A fitted model's guesses (not calculations).

When TlLi2NbO4 in I-42m is calculated with ML-HSE, the predicted band gap is 4.52 eV.
We ran ML-HSE on La8Sc7CoO24 in P-1 and found that its predicted band gap is 4.46 eV.
We ran ML-HSE on P20H32CoN10O8 in P-1 and found that its predicted band gap is 3.25 eV.
We ran ML-HSE on Se2GaSb2 in Pnma and found that its predicted band gap is 1.02 eV.
When ScNbN2 in I4/mmm is calculated with ML-HSE, the predicted band gap is 0.00 eV.
We ran ML-HSEsol on In8W(PF6)7F6 in P-1 and found that its predicted band gap is 1.58 eV.
We ran ML-HSE on ordered Cr2Se0.5S2.5 in C2 and found that its predicted band gap is 1.25 eV.
When CaCuSi2N3 in P21/m is calculated with ML-HSE, the predicted band gap is 2.14 eV.
When Sc2TiSnO6 in R3c is calculated with ML-DD-RSH-CAM with spin-orbit coupling, the predicted band gap is 3.87 eV.
When CuMgF4 in Cmmm is calculated with ML-HSE, the predicted band gap is 4.43 eV.
When RhIrPt in P3m1 is calculated with ML-HSE, the predicted band gap is 0.00 eV.
We ran ML-HSE on LaSbO4 in P21/c and found that its predicted band gap is 4.75 eV.
We ran ML-HSE on RbMg4As2Sb in P4/mmm and found that its predicted band gap is 1.45 eV.
When Tl3MoNF5 in P1 is calculated with ML-HSE, the predicted band gap is 2.48 eV.
When NaZn7InTe9 in P-1 is calculated with ML-HSE06+D3, the predicted band gap is 1.88 eV.
When Fr2CsScCl6 in P-1 is calculated with ML-HSE, the predicted band gap is 5.54 eV.